Approximate values: calculated results with some random noise added.

Approximate hybrid DFT (HSE06) puts the interfacial segregation energy relative to bulk Si0.5Ge0.5 for Mg in place of Ge or Si at the interface of Si0.5Ge0.5 on Ge(001) (1.55×10¹⁴ per cm²) (remark: the alloy is an ordered stand-in) at -0.33 eV.
The approximate DFT (r2SCAN) interfacial segregation energy relative to bulk GaN for interfacial N-site Bi in the AlN/GaN(0001) heterostructure (2.85×10¹⁴ cm⁻²) is 0.08 eV.
For N substituting for Ge or Si at the Si0.5Ge0.5/Si(110) heterointerface (1.19×10¹⁴ cm⁻²) (remark: another sort of site lies lower; the alloy is an ordered stand-in), the segregation energy from bulk Si at the approximate DFT (r2SCAN) level of theory is -0.12 eV.
Approximate hybrid DFT (HSE06) predicts the segregation energy from bulk Ge for Zn in place of Ge or Si at the interface of Ge on Si(111) (1.95×10¹⁴ per cm²) to be 0.1 eV.
If you need the interfacial segregation energy relative to bulk Si0.75Ge0.25 for Ga substituting for Ge or Si at the Si/Si0.75Ge0.25(001) interface (1.66×10¹⁴ cm⁻²) (remark: the alloy is an ordered stand-in), approximate hybrid DFT (HSE06) gives about -0.02 eV.
The approximate hybrid DFT (HSE06) value of the segregation energy from bulk Ge for Si0.5Ge0.5 on Ge(001) with a substitutional Tl impurity (Ge or Si site) at the interface (1.55×10¹⁴ cm⁻²) (remark: the alloy is an ordered stand-in) is -0.02 eV.
With the approximate hybrid DFT (HSE06) functional, the interfacial segregation energy relative to bulk GaAs for AlAs on GaAs(001) with F incorporated interstitially at the interface (1.56×10¹⁴ cm⁻²) works out to -0.87 eV.
Using approximate hybrid DFT (HSE06), we find that the segregation energy from bulk Si for Na_i at the Ge/Si(111) heterointerface (1.95×10¹⁴ cm⁻²) is about -0.2 eV.
Estimated interfacial segregation energy relative to bulk AlAs for interfacial As-site Bi in the AlAs/GaAs(001) heterostructure (0.78×10¹⁴ cm⁻²) (approximate DFT (r2SCAN)): -0.3 eV.
